{"compound": "MgCd7As14S2", "space_group": "R-3m, #166", "system": "(01-12) facet", "method": "ML-r²SCAN", "surface energy [J/m2]": 0.50}
{"compound": "LaCu4Pt", "space_group": "F-43m, #216", "system": "(331) facet", "method": "ML-r²SCAN", "surface energy [J/m2]": 1.28}
{"compound": "ScCoSbH", "space_group": "P4/nmm, #129", "system": "(100) facet", "method": "ML-r²SCAN", "surface energy [J/m2]": 1.12}
{"compound": "Be4OsH5", "space_group": "I4/m, #87", "system": "(110) facet", "method": "ML-r²SCAN", "surface energy [J/m2]": 0.52}
{"compound": "Y5Si2Sb2", "space_group": "Cmce", "system": "(100) surface", "method": "ML-r²SCAN+rVV10", "surface energy [J/m2]": 0.80}
{"compound": "ScGaO3", "space_group": "Pnma", "system": "(001) surface", "method": "ML-r²SCAN", "surface energy [J/m2]": 1.45}
{"compound": "La6Al2O", "space_group": "Fm-3m, #225", "system": "(111) facet", "method": "ML-r²SCAN", "surface energy [J/m2]": 0.82}
{"compound": "Sc2ZrAgO", "space_group": "P4/mmm, #123", "system": "(001) facet", "method": "ML-r²SCAN", "surface energy [J/m2]": 1.57}
{"compound": "SrS (strontium sulphide)", "space_group": "Fm-3m, #225", "system": "(210) facet", "method": "ML-r²SCAN", "surface energy [J/m2]": 0.71}
{"compound": "Sr2Ca6Pt", "space_group": "Fm-3m, #225", "system": "(111) facet", "method": "ML-PBEsol", "surface energy [J/m2]": 0.44}
{"compound": "Ta5N2", "space_group": "C2/c, #15", "system": "(111) facet", "method": "ML-r²SCAN+rVV10", "surface energy [J/m2]": 3.04}
{"compound": "NbCrFe", "space_group": "Imma, #74", "system": "(031) facet", "method": "ML-r²SCAN", "surface energy [J/m2]": 2.85}
{"compound": "V6CN2", "space_group": "P-31m, #162", "system": "(2-1-12) facet", "method": "ML-r²SCAN", "surface energy [J/m2]": 3.08}
{"compound": "ZrReSi", "space_group": "P2/m, #10", "system": "(001) facet", "method": "ML-r²SCAN", "surface energy [J/m2]": 2.35}
{"compound": "BH", "space_group": "P-3m1", "system": "(0001) surface", "method": "ML-r²SCAN+rVV10", "surface energy [J/m2]": 0.10}
{"compound": "C16H8O8Th", "space_group": "C2/c, #15", "system": "(010) facet", "method": "ML-r²SCAN+rVV10", "surface energy [J/m2]": 0.29}
{"compound": "B2 potassium fluoride", "system": "(100) facet", "method": "ML-r²SCAN", "surface energy [J/m2]": 0.37}
{"compound": "YNi4As2", "space_group": "P42/mnm, #136", "system": "(201) facet", "method": "ML-r²SCAN+rVV10", "surface energy [J/m2]": 1.72}
{"compound": "Zn4Si10O23F2", "space_group": "C2", "system": "(11-2) surface", "method": "ML-r²SCAN", "surface energy [J/m2]": 1.07}
{"compound": "RbGdBe3Si2WO12", "space_group": "R3m, #160", "system": "(11-20) facet", "method": "ML-r²SCAN", "surface energy [J/m2]": 1.18}
{"compound": "MgCd2As2", "space_group": "P42/nmc", "system": "(001) surface", "method": "ML-r²SCAN+rVV10", "surface energy [J/m2]": 0.63}
{"compound": "CH2HgN5", "space_group": "P21/c, #14", "system": "(010) facet", "method": "ML-r²SCAN", "surface energy [J/m2]": 0.19}
{"compound": "Hf2GeO3N2", "space_group": "Cmc21, #36", "system": "(100) facet", "method": "ML-r²SCAN", "surface energy [J/m2]": 1.30}
{"compound": "Au(Cr3)F", "space_group": "P-6m2, #187", "system": "(11-23) facet", "method": "ML-r²SCAN", "surface energy [J/m2]": 1.10}